Estimates for ideal, clean interfaces

{"formula": "B2 TbZn(100) covered by rutile-type IrO₂(101)", "xc": "ML-r2SCAN+rVV10", "work per unit area to separate the interface into two free surfaces [J m⁻²]": 5.61}
{"formula": "D019 Ti₃Al(101̄0) covered by cubic LaSn₃(100)", "xc": "ML-r2SCAN+rVV10", "work per unit area to separate the interface into two free surfaces [J m⁻²]": 2.7}
{"formula": "Imm2 Cu2SnTe3(121) on R-3 ZnSnF6(01-12)", "xc": "ML-r2SCAN+rVV10", "remark": "this method failed a lab check: work of separation", "work per unit area to separate the interface into two free surfaces [J m⁻²]": 0.52}
{"formula": "orthorhombic WTe₂(001) covered by hcp Er(101̄0)", "xc": "ML-r2SCAN+rVV10", "work per unit area to separate the interface into two free surfaces [J m⁻²]": 1.65}
{"formula": "orthorhombic Sr₃Sn₂O₇(100) covered by orthorhombic SrHfO₃(101)", "xc": "ML-r2SCAN+rVV10", "work per unit area to separate the interface into two free surfaces [J m⁻²]": 2.83}
{"formula": "cubic Cu₃Au(111) covered by 3C-Ag(111)", "xc": "ML-r2SCAN+rVV10", "work per unit area to separate the interface into two free surfaces [J m⁻²]": 2.44}
{"formula": "rhombohedral RbDyO₂(101̄1) covered by face-centered cubic Pd(100)", "xc": "ML-r2SCAN+rVV10", "remark": "this method failed a lab check: work of separation", "work per unit area to separate the interface into two free surfaces [J m⁻²]": 1.01}
{"formula": "I-43m Ca4Al6O13(100) on Fm-3m CaS(100)", "xc": "ML-r2SCAN+rVV10", "work per unit area to separate the interface into two free surfaces [J m⁻²]": 0.84}
{"formula": "Al(111) in contact with BeAl₂O₄(101)", "xc": "ML-r2SCAN+rVV10", "remark": "this method failed a lab check: a work of adhesion's change between two substrates", "reversible work per unit area to separate the interface into two free surfaces [J m⁻²]": 1.14}
{"formula": "P212121 ZnO2H2(001) on P-31m CaSb2O6(11-20)", "xc": "ML-r2SCAN+rVV10", "work per unit area to separate the interface into two free surfaces [J m⁻²]": 1.95}
{"formula": "orthorhombic LaYO₃(100) covered by hexagonal WN(101̄2)", "xc": "ML-r2SCAN+rVV10", "remark": "this method failed a lab check: work of separation", "work per unit area to separate the interface into two free surfaces [J m⁻²]": 2.25}
{"formula": "rhombohedral RbLaSe₂(0001) covered by cubic Laves phase YRh₂(111)", "xc": "ML-r2SCAN+rVV10", "remark": "this method failed a lab check: work of separation", "work per unit area to separate the interface into two free surfaces [J m⁻²]": 0.65}
{"formula": "cubic Ge(110) covered by hexagonal InN(112̄0)", "xc": "ML-r2SCAN+rVV10", "work per unit area to separate the interface into two free surfaces [J m⁻²]": 1.83}
{"formula": "Cu3Au(111) on ZrC(001) (rock salt structure)", "xc": "ML-r2SCAN+rVV10", "remark": "this method has passed no lab check, and failed one on pairs that react", "reversible work per unit area to separate the interface into two free surfaces [J m⁻²]": 2.18}
{"formula": "cubic Ge(110) covered by B2 ThTe(110)", "xc": "ML-r2SCAN+rVV10", "remark": "this method failed a lab check: work of separation", "work per unit area to separate the interface into two free surfaces [J m⁻²]": 2.04}
{"formula": "monoclinic TiO(201̄) covered by cubic ZrIr₃(100)", "xc": "ML-r2SCAN+rVV10", "work per unit area to separate the interface into two free surfaces [J m⁻²]": 4.26}
{"formula": "rhombohedral TlBiS₂(0001) covered by tetragonal BaSe₃(101)", "xc": "ML-r2SCAN+rVV10", "work per unit area to separate the interface into two free surfaces [J m⁻²]": 0.43}
{"formula": "tetragonal Y₂BiO₂(001) covered by orthorhombic Cr₃C₂(100)", "xc": "ML-r2SCAN+rVV10", "work per unit area to separate the interface into two free surfaces [J m⁻²]": 2.74}
{"formula": "B1 KF(100) covered by cubic C(100)", "xc": "ML-r2SCAN+rVV10", "work per unit area to separate the interface into two free surfaces [J m⁻²]": 0.43}
{"formula": "matlockite-type NdOCl(001) covered by cubic GaP(100)", "xc": "ML-r2SCAN+rVV10", "work per unit area to separate the interface into two free surfaces [J m⁻²]": 0.55}
{"formula": "hexagonal Cr₂AlC(0001) covered by cubic CoSi₂(111)", "xc": "ML-r2SCAN+rVV10", "work per unit area to separate the interface into two free surfaces [J m⁻²]": 4.51}
{"formula": "tetragonal Ta₂B(101) covered by orthorhombic NiSi(001)", "xc": "ML-r2SCAN+rVV10", "work per unit area to separate the interface into two free surfaces [J m⁻²]": 4.58}
{"formula": "orthorhombic Ca₂Si(001) covered by rhombohedral Ba₃W₂O₉(011̄2)", "xc": "ML-r2SCAN+rVV10", "work per unit area to separate the interface into two free surfaces [J m⁻²]": 0.89}
{"formula": "cubic YB₁₂(100) covered by cubic Cu₃Au(100)", "xc": "ML-r2SCAN+rVV10", "work per unit area to separate the interface into two free surfaces [J m⁻²]": 3.45}
{"formula": "Cmcm HfTe5(010) on I4/m Ti4O5(100)", "xc": "ML-r2SCAN+rVV10", "work per unit area to separate the interface into two free surfaces [J m⁻²]": 1.21}
{"formula": "tetragonal TaTe₄(100) covered by hexagonal LiPd(101̄1)", "xc": "ML-r2SCAN+rVV10", "work per unit area to separate the interface into two free surfaces [J m⁻²]": 1.5}
{"formula": "Fd-3m YRh2(110) on Fm-3m Rh(110)", "xc": "ML-r2SCAN+rVV10", "work per unit area to separate the interface into two free surfaces [J m⁻²]": 4.89}
{"formula": "orthorhombic Y₄C₅(110) covered by rutile-type IrO₂(110)", "xc": "ML-r2SCAN+rVV10", "work per unit area to separate the interface into two free surfaces [J m⁻²]": 3.62}
{"formula": "Al₃Sc(111) in contact with B-terminated AlB₂(0001)", "xc": "ML-r2SCAN+rVV10", "remark": "this method has passed no lab check, and failed one on pairs that react", "reversible work per unit area to separate the interface into two free surfaces [J m⁻²]": 3}
{"formula": "zinc-blende AgI(110) covered by trigonal PtSe₂(0001)", "xc": "ML-r2SCAN+rVV10", "remark": "this method failed a lab check: work of separation", "work per unit area to separate the interface into two free surfaces [J m⁻²]": 0.22}
{"formula": "Pm-3m FeNi3(100) on P212121 ZnO2H2(101)", "xc": "ML-r2SCAN+rVV10", "remark": "this method failed a lab check: work of separation", "work per unit area to separate the interface into two free surfaces [J m⁻²]": 0.92}
{"formula": "hexagonal Sr(101̄1) covered by 3C-Ag(100)", "xc": "ML-r2SCAN+rVV10", "work per unit area to separate the interface into two free surfaces [J m⁻²]": 1.53}